# Neural-network predictions for known or invented materials (not calculations)

With ML-HSE06, we obtain for tetragonal Ba1 Ca3 O12 Zr4 [P4/mmm] a predicted band-gap energy of 4.85 eV. Calculations on monoclinic Cl6 Cs1 Rb1 Th1 [C2/c] with ML-r2SCAN and r2SCAN+rVV10 yield an ε∞ of 2.50. With ML-r2SCAN+rVV10 with HSE06 band edges, we obtain for Mn₂Au(110) (I4/mmm)/ZnSnP₂(100) (I-42d) (remark: this method failed a lab check) a ΦBn of 1.01 eV. With ML-r2SCAN with HSE06 band edges, we obtain for a rhodium-on-vanadium substitution in beta-Mg₂V₂O₇ (in the growth environment that most promotes this defect) (remark: further charges may be stable) a defect formation energy with EF halfway between the VBM and CBM of 2.76 eV. Calculations on cubic Cu2 Os1 Y1 [Fm-3m] with ML-r2SCAN yield a shear modulus of elasticity of 30.8 GPa. With an ML model of the study of a defect (r2SCAN, against HSE06's band edges), we obtain for hydrogen at an interstitial site in monoclinic Al6 Co1 Ga1 O12 [Pc] (remark: further charges may be stable) a defect formation enthalpy at mid-gap EF under the growth conditions most favourable to the defect of 0.92 eV. With ML-r2SCAN with HSE06's shift, we obtain for HfO₂–Nb₂O₅–WO₃–BaO glass (61.4 mol% HfO₂, 13.6 mol% Nb₂O₅, 13.6 mol% WO₃, 11.4 mol% BaO) (remark: a learned potential made the glass; this method failed a lab check) a predicted Eg (Tauc) of 4.27 eV. Calculations on orthorhombic P2 Y1 [Pnma] with ML-r2SCAN yield a predicted band-gap energy of 0.00 eV.